These calculated values have been blurred a little, so none is exact

Compound	Symmetry	Case	Theory	Remark	Result
low quartz (SiO$_{2}$)	-	Si-site Sn neighboring interstitial Li	approximate HSE06 hybrid DFT	-	binding energy E$_{b}$ ((Sn$_{Si}$-Li$_{i}$)$^{×}$ formed from Sn$_{Si}$′ + Li$_{i}^{•}$, positive if bound) 1.3 eV
AlAs	F-43m	H migration by the interstitial mechanism, zinc-blende, charge -1	approximate r2SCAN meta-GGA	-	3D migration energy barrier E$_{m}$ 1.34 eV
4H-SiC	-	C-site F neighboring interstitial F	approximate HSE06 hybrid DFT	-	binding energy E$_{b}$ ((F$_{C}$-F$_{i}$)$^{•}$ formed from F$_{C}^{••}$ + F$_{i}$′, positive if bound) 4 eV
2H-MoS$_{2}$	-	S-site F neighboring Mo-site Ta	approximate HSE06 hybrid DFT	-	binding energy E$_{b}$ (E$_{F}$ at the VBM, positive if bound) 0.87 eV
diamond cubic Si	-	Ge at a substitutional site neighboring interstitial Cr	approximate HSE06 hybrid DFT	-	binding energy E$_{b}$ (E$_{F}$ at the VBM, positive if bound) 0.11 eV
zinc-blende CdTe	F-43m	vacancy of Te next to interstitial H	approximate HSE06 hybrid DFT	-	charge-state transition level (3+/1+) referenced to the VBM 0.13 eV
m-HfO$_{2}$	-	Hf-site Si neighboring Hf-site Ti	approximate HSE06 hybrid DFT	-	binding energy E$_{b}$ ((Si$_{Hf}$-Ti$_{Hf}$)$^{•}$ formed from Si$_{Hf}^{•}$ + Ti$_{Hf}^{×}$, positive if bound) 0.69 eV
wurtzite ZnO	-	Zn-site Li neighboring O-site N	approximate HSE06 hybrid DFT	the host may rearrange around Li_Zn–N_O(+2)	charge-state transition level (2+/1-) referenced to the VBM 1.46 eV
cubic diamond (C)	-	Al at a substitutional site neighboring Mg at a substitutional site	approximate HSE06 hybrid DFT	-	binding energy E$_{b}$ (E$_{F}$ at the VBM, positive if bound) 3.5 eV
bixbyite In2O3	Ia-3	Ga on In's site next to Zr on In's site	approximate HSE06 hybrid DFT	-	binding energy E$_{b}$ (Fermi level at the host's own trapped hole's level, positive if bound) 0.03 eV
h-BN	-	B-site Be neighboring N-site O	approximate HSE06 hybrid DFT	-	binding energy E$_{b}$ ((Be$_{B}$-O$_{N}$)$^{×}$ formed from Be$_{B}$′ + O$_{N}^{•}$, positive if bound) 2.35 eV
diamond-cubic Ge	Fd$\bar{3}$m, no. 227	As at a substitutional site neighboring P at a substitutional site	approximate HSE06 hybrid DFT	-	charge-state transition level (2+/1+) referenced to the VBM -0.05 eV
wurtzite GaN	P6$_{3}$mc, no. 186	Ga-site C neighboring N-site P	approximate HSE06 hybrid DFT	C_Ga–P_N(+1) can rearrange into a lower defect; C_Ga–P_N can rearrange into a lower defect	binding energy E$_{b}$ (neutral defects, positive if bound) 1.38 eV
α-Al$_{2}$O$_{3}$	R$\bar{3}$c, no. 167	Al-site Hf neighboring interstitial H	approximate HSE06 hybrid DFT	-	charge-state transition level (1-/2-) referenced to the VBM 7.66 eV
m-ZrO$_{2}$	-	Zr-site Ta neighboring interstitial H	approximate HSE06 hybrid DFT	-	binding energy E$_{b}$ ((Ta$_{Zr}$-H$_{i}$)$^{×}$ formed from Ta$_{Zr}^{•}$ + H$_{i}$′, positive if bound) 0.21 eV
Mo	Im$\bar{3}$m, no. 229	diffusion of Mo-site Ni via Mo vacancies, bcc	approximate r2SCAN meta-GGA	-	3D migration energy barrier E$_{m}$ 1.26 eV
rutile SnO2	P42/mnm	Zn on Sn's site next to interstitial H	approximate HSE06 hybrid DFT	-	binding energy E$_{b}$ ((Zn$_{Sn}$-H$_{i}$)′ formed from Zn$_{Sn}$′′ + H$_{i}^{•}$, positive if bound) 1.07 eV
2H-AlN	-	N-site C neighboring N-site C	approximate HSE06 hybrid DFT	-	binding energy E$_{b}$ (neutral defects, positive if bound) 0.82 eV
SrTiO3	I4/mcm	Zr migration by the interstitial mechanism, tetragonal, charge +4	approximate HSE06 hybrid DFT	-	3D migration energy barrier E$_{m}$ 2.76 eV
wurtzite BeO	P63mc	F on O's site next to a vacancy of Be	approximate HSE06 hybrid DFT	-	binding energy E$_{b}$ ((F$_{O}$-v$_{Be}$)$^{•}$ formed from F$_{O}^{•}$ + v$_{Be}^{×}$, positive if bound) 0.81 eV
hexagonal La$_{2}$O$_{3}$	P$\bar{3}$m1, no. 164	La-site Hf neighboring O-site N	approximate HSE06 hybrid DFT	the host may rearrange around Hf_La–N_O(+6); Hf_La–N_O(+6) may not be converged; Hf_La–N_O(+5) may not be converged	charge-state transition level (6+/5+) referenced to the VBM 1.28 eV
MgO	Fm-3m	Ni migration by the interstitial mechanism, rock-salt, charge 0	approximate HSE06 hybrid DFT	-	3D migration energy barrier E$_{m}$ 0.57 eV
WSe$_{2}$	P6$_{3}$/mmc, no. 194	interstitial N diffusion, bulk 2H, -1 charge state	approximate HSE06 hybrid DFT	-	migration energy barrier E$_{m}$ parallel to the (0 0 1) plane 2.51 eV
zinc-blende InP	F$\bar{4}$3m, no. 216	P-site O neighboring In-site Si	approximate HSE06 hybrid DFT	-	binding energy E$_{b}$ (E$_{F}$ at the VBM, positive if bound) 0.09 eV
zinc-blende ZnS	F-43m	vacancy of S next to a vacancy of Zn	approximate HSE06 hybrid DFT	the host may rearrange around v_S–v_Zn(+2)	charge-state transition level (2+/0) referenced to the VBM 0.05 eV
BAs	F$\bar{4}$3m, no. 216	interstitial Mo diffusion, zinc-blende, neutral	approximate r2SCAN meta-GGA	In r2SCAN the search met a form with two or more host atoms on other elements' sites, 2.7 eV under the path's top	3D migration energy barrier E$_{m}$ 3.3 eV
β-Ga$_{2}$O$_{3}$	C2/m, no. 12	Ga-site Ge neighboring O-site N	approximate HSE06 hybrid DFT	-	binding energy E$_{b}$ ((Ge$_{Ga}$-N$_{O}$)$^{•}$ formed from Ge$_{Ga}^{•}$ + N$_{O}^{×}$, positive if bound) 0.23 eV
zinc-blende SiGe	F-43m	P on Ge's site next to a vacancy of Ge, an ordered alloy	approximate HSE06 hybrid DFT	P_Ge–v_Ge(+1) can rearrange into a lower defect; P_Ge–v_Ge can rearrange into a lower defect; v_Ge(0) can rearrange into a lower defect	binding energy E$_{b}$ ((P$_{Ge}$-v$_{Ge}$)$^{•}$ formed from P$_{Ge}^{•}$ + v$_{Ge}^{×}$, positive if bound) -0.05 eV
Ta	Im$\bar{3}$m, no. 229	diffusion of Ta-site Sn via Ta vacancies, bcc	approximate r2SCAN meta-GGA	-	3D migration energy barrier E$_{m}$ 1.18 eV
ZrSiO$_{4}$	I4$_{1}$/amd, no. 141	interstitial Al diffusion, zircon-type, +3 charge state	approximate r2SCAN meta-GGA	-	E$_{m}$ along [0 0 1] 0.13 eV
TaLiO$_{3}$	R3c, no. 161	interstitial Si diffusion, rhombohedral, +2 charge state	approximate r2SCAN meta-GGA	-	3D migration energy barrier E$_{m}$ 3.17 eV
cuprite Cu$_{2}$O	-	Cu-site Mg neighboring Cu-site Na	approximate HSE06 hybrid DFT	-	binding energy E$_{b}$ (E$_{F}$ at midgap, positive if bound) 0.19 eV